Approximate values from a learned model for materials that may not exist (not calculations):

Task: estimate the ML-HSE06+SOC result for Al0.9375Ga0.0625P0.25Sb0.75/InP on GaSb(001).
Answer: estimated band gap E_g of Al0.9375Ga0.0625P0.25Sb0.75 1.2 eV

Q: What does ML-HSE06+SOC give for the Al0.1875In0.8125As/AlSb heterojunction grown on Zn0.375Cd0.625Se(001)?
A: The estimated band gap E_g of In0.8125Al0.1875As is 0.7 eV.

Task: estimate the ML-HSE06+SOC result for the Al0.0625Ga0.9375As0.4375P0.5625/Ga0.3125In0.6875P heterojunction grown on Al0.5625Ga0.4375P(001).
Answer: estimated band gap E_g of Al0.0625Ga0.9375As0.4375P0.5625 1.9 eV

Q: What does ML-HSE06+SOC give for the Al0.75In0.25P/In0.0625Al0.3125Ga0.625As heterojunction grown on In0.25Al0.75P(001)?
A: The estimated band gap E_g of In0.25Al0.75P is 2.2 eV.

Task: estimate the ML-HSE06+SOC result for the Ga0.75Al0.25As/Ga0.375Al0.625As heterojunction grown on GaAs0.5625P0.4375(001).
Answer: estimated band gap E_g of Al0.25Ga0.75As 1.7 eV

Task: estimate the ML-HSE06+SOC result for the Ga0.125In0.875As/Al0.25In0.75As heterojunction grown on AlAs(001).
Answer: estimated band gap E_g of In0.875Ga0.125As 0.38 eV

Task: estimate the ML-HSE06+SOC result for the Al0.9375Ga0.0625As0.6875P0.3125/GaP heterojunction grown on Al0.75Ga0.25P(001).
Answer: estimated band gap E_g of Al0.9375Ga0.0625As0.6875P0.3125 1.8 eV

Q: What does ML-HSE06+SOC give for the ZnTe/MgS heterojunction grown on ZnTe(001)?
A: The estimated band gap E_g of ZnTe is 2.0 eV.